Surrogate-model predictions

* titanium diboride (0001) [P6/mmm]/YAg(110) [Pm-3m] interface: estimated r2SCAN+rVV10 work of separation 3.7 J/m²
* copper(111) on a MgB-terminated magnesium diboride (10−14) substrate: estimated r2SCAN+rVV10 (remark: this method has passed no lab check, and failed one on pairs that react) work of separation 2.58 J/m²
* YCuO2(11-22) [P6_3/mmc]/lithium orthotantalate (001) [C2/c] interface: estimated r2SCAN+rVV10 work of separation 1.39 J/m²
* YPd3(111) [Pm-3m]/zirconium diselenide (0001) [P-3m1] interface: estimated r2SCAN+rVV10 (remark: this method failed a lab check: work of separation) work of separation 1.34 J/m²